At the ML-r²SCAN+rVV10 level, Cu₂MgGeTe₄ in #121 (remark: without LO-TO splitting) shows a highest optical phonon frequency at Γ of 268 cm⁻¹.

According to ML-r2SCAN, the a-SiO₂/a-HfO₂ interface with Sm–In oxide interlayer (cation ratio 50:50) (remark: a learned potential made the glass; this method failed a lab check; the HfO2 is largely crystalline) has a threshold voltage shift ΔV_th of -0.32 V.

According to ML-r2SCAN, YCrSi in Pnma has a shear modulus of 63 GPa.

At the ML-r2SCAN level, Ag₃Al in #187 shows an electron-phonon resistivity at 300 K of 6 μΩ·cm.

According to ML-HSE06, the (100) surface of Ba2ZnSbAs in P21/m (from the bulk band edges) has an ionization energy of 3.1 eV.

At the ML-r2SCAN level, a-ZnO–MgO (63 mol% ZnO, 37 mol% MgO) (remark: a learned potential made the glass) shows a DC dielectric constant of 11.

At the ML-r²SCAN+rVV10 level, 1L-h-BN/HfTe₂ shows an unrelaxed separation energy per unit area of 0.2 J m-2.

According to ML-r²SCAN+rVV10, a-In₂O₃–GeO₂–WO₃–ZnO (27.4 mol% In₂O₃, 44.6 mol% GeO₂, 14 mol% WO₃, 14 mol% ZnO) (remark: a learned potential made the glass) has a formation energy E_f of -1.8 eV atom⁻¹.